Surrogate-model predictions

| Formula | Theory | Remark | W$_{sep}$ [J/m2] |
|---|---|---|---|
| Sb(0001) with a body-centered cubic W(111) overlayer | ML-estimated r²SCAN+rVV10 | - | 2.86 |
| Ag$_{2}$BaSnS$_{4}$(010) with a MnTe(0001) overlayer | ML-estimated r²SCAN+rVV10 | - | 1.02 |
| YNi$_{2}$(111) with a Pd$_{5}$B$_{2}$(201) overlayer | ML-estimated r²SCAN+rVV10 | - | 3.79 |
| LaMg$_{3}$(100) with a NbAu$_{2}$(11-20) overlayer | ML-estimated r²SCAN+rVV10 | - | 2.65 |
| Zr(10-11) with a CuMnAs(100) overlayer | ML-estimated r²SCAN+rVV10 | - | 3.25 |
| Cu$_{2}$SiS$_{3}$(010) with a cubic CuI(110) overlayer | ML-estimated r²SCAN+rVV10 | - | 0.22 |
| GdTaO$_{4}$(010) with a ThNi$_{2}$(0001) overlayer | ML-estimated r²SCAN+rVV10 | this method failed a lab check: work of separation | 1.77 |
| SnSe(010) [Cmcm] with a CuGaO$_{2}$(01-12) overlayer | ML-estimated r²SCAN+rVV10 | - | 0.64 |
| YCuO$_{2}$(11-22) with a TiC(100) overlayer | ML-estimated r²SCAN+rVV10 | this method failed a lab check: work of separation | 1.27 |
| Pm-3m SrTl(110) on R-3m NaErS2(10-14) | ML-estimated r²SCAN+rVV10 | this method failed a lab check: work of separation | 0.91 |
| PdCu$_{3}$(100) with a Ti$_{3}$O(0001) overlayer | ML-estimated r²SCAN+rVV10 | - | 4.82 |
| Fm-3m RbI(100) on I-4 ZnGa2Te4(100) | ML-estimated r²SCAN+rVV10 | - | 0.14 |